Calculated results with some random noise added

| crystal | case | method | binding energy of the complex (energy released on pairing) for Ti_Hf⁻ + V_O⁺ -> (Ti_Hf-V_O)⁰ [eV] |
|---|---|---|---|
| baddeleyite-type hafnium oxide | (Ti_Hf–V_O) defect complex | approximate HSE06 hybrid DFT | 0.41 |